Learned estimates of DFT results for real and hypothetical materials (not simulated directly).

Calculations on monoclinic La₉Sc₁₆Zn₉In₅ [C2/m] with ML-DFT-r2SCAN yield a predicted electronic band gap of 0.00 eV.
Calculations on triclinic Zr₈GeSi₇ [P1̄] with ML-r2SCAN, quasi-harmonic to first order yield a r2SCAN-calculated average linear thermal expansivity at T = 300 K of 7.7 ×10⁻⁶ K⁻¹.
With ML-DFT-HSE06, we obtain for orthorhombic La₄As₂O₃Se₆(110) surface [Iba2] (from the bulk band edges) an ionisation energy of 5.85 eV.
Calculations on Fm-3m NaBr(100) on I-42d AgAlSe2(103), fit 3 with ML-r2SCAN+rVV10 (remark: this method failed a lab check) yield a work of interfacial separation of 0.28 J/m^2.
With ML-DFT-HSE06, we obtain for tetragonal MnZnSi₂P₄ [I4̄] an electronic contribution to the dielectric constant of 9.3.
With ML-r2SCAN+rVV10, we obtain for glassy AlMgON (36.2 at.% Al, 6.4 at.% Mg, 51.1 at.% O and 6.3 at.% N) (remark: a learned potential made the glass) an E of 159 GPa.
With ML-DFT-r2SCAN, we obtain for the a-SiO₂/a-HfO₂ interface with Nb–Eu oxide interlayer (cation ratio 75:25) (remark: a learned potential made the glass; this method failed a lab check; the HfO2 is largely crystalline) a threshold-voltage change (ΔV_TH) of -0.209 V.
With ML-r2SCAN+rVV10 with HSE06 band edges, we obtain for the PdSe₂ monolayer/Sn(100) interface (remark: this method failed a lab check) a Schottky barrier Φ_n of 0.69 eV.
With ML-DFT-r2SCAN, we obtain for amorphous Sb68Al26Ti6 oxide (remark: a learned potential made the glass) a form. energy of -2.16 eV/atom.
Calculations on monolayer PbI2 on Rh(110) with ML-r2SCAN+rVV10 with HSE06 band edges (remark: this method failed a lab check) yield a Schottky barrier Φ_n of 0.86 eV.
With ML-r2SCAN+rVV10 with HSE06 band edges, we obtain for Rh(111) deposited on rhombohedral Al₂O₃(011̄2), fit 4 (remark: this method failed a lab check) a Schottky barrier Φ_n of 4.30 eV.
With ML-DFT-HSE06, we obtain for monoclinic Sc₇BiC₄N₈O₈ [Cc] an electronic contribution to the dielectric constant of 4.47.
With ML-HSE06 + SOC, we obtain for the GaP₀.₄₃₇₅As₀.₅₆₂₅/Ga₀.₆₈₇₅In₀.₃₁₂₅As heterojunction (substrate: InP(001)) (remark: this method failed a lab check) a VBO (first layer − the second layer) of 0.02 eV.
With ML-DFT-r2SCAN, we obtain for orthorhombic Sc₂CoSb₃N₇ [Cmcm] an electron effective mass of 1.02 m_e.
Calculations on a Mg self-interstitial in cotunnite-type magnesium hydride with ML-DFT-HSE06 (remark: further charges may be stable) yield an ε(+/0) − E_v of 3.44 eV.
With ML-r2SCAN+rVV10 with HSE06 band edges, we obtain for the Sb₂Te₃ monolayer/IrO₂(110) interface (remark: this method failed a lab check) a Schottky barrier Φ_n of 0.07 eV.
With ML-DFT-HSE06, we obtain for orthorhombic TaTi₁₅Se₁₆ [Fmm2] a predicted electronic band gap of 0.00 eV.
With ML-DFT-r2SCAN, we obtain for RuV on amorphous Al2O3 (remark: a learned potential made the glass) a work of adhesion W_ad for rigid separation of 2.29 J/m^2.
With ML-r2SCAN+rVV10, we obtain for trigonal TlGa₁₄AgSe₂₀ [P3̄] a heat of formation of -0.65 eV/atom.
With ML-DFT-r2SCAN, we obtain for hexagonal NbCr₂Ru₂Au [P6₃/mmc] a plasma energy ħω_p of 2.93 eV.
Calculations on glassy Ga–Si–Se (6 at.% Ga, 13 at.% Si and 81 at.% Se) with ML-DFT-HSE06 (remark: a learned potential made the glass) yield a predicted band gap excluding tail states of 2.24 eV.
With ML-r2SCAN+rVV10, we obtain for the phosphorene monolayer/TiN(110) interface a work of adhesion W_adh for rigid separation of 2.02 J/m^2.
Calculations on glassy La–Te (44 at.% La and 56 at.% Te) with ML-r2SCAN+rVV10 (remark: a learned potential made the glass) yield an energy of formation from the elements of -1.46 eV/atom.
With ML-DFT-r2SCAN, we obtain for monoclinic Na₄Mg₃AgBi₄ [P2] (remark: without LO-TO splitting) a highest optical phonon frequency at Γ of 237 cm^-1.
Calculations on AgMg(110) in contact with ZnF₂(100) with ML-r2SCAN+rVV10 (remark: this method failed a lab check) yield a work of separation (WoS) of 1.30 J/m^2.
Calculations on monoclinic V₂CrPt₈ [C2/m] with ML-DFT-r2SCAN yield a heat of formation of -0.44 eV/atom.
With ML-r2SCAN+rVV10, we obtain for cubic GaAl₃P₄ [P4̄3m] an average linear thermal expansion coefficient at 300 K of 3.7 ×10⁻⁶ K⁻¹.
With ML-DFT-r2SCAN, we obtain for orthorhombic LaPdAuSn(100) surface [Amm2] a workfunction of 3.60 eV.
With ML-DFT-r2SCAN, we obtain for amorphous Hf55Nb45 oxynitride with 32% N (remark: a learned potential made the glass) a static dielectric constant ε_0 of 25.8.
With ML-DFT-r2SCAN, we obtain for amorphous Si61Al30Ti9 oxynitride with 19% N (remark: a learned potential made the glass) a form. energy of -2.57 eV/atom.
With ML-DFT-r2SCAN, we obtain for the (0001) surface of BaTcH9 [P63/mmc] (from the bulk band edges) an ionisation energy of 5.82 eV.
With ML-DFT-r2SCAN, we obtain for a neutral Sr vacancy in Sr4RuO6 [R-3c] (Sr-rich) a formation enthalpy of 4.28 eV.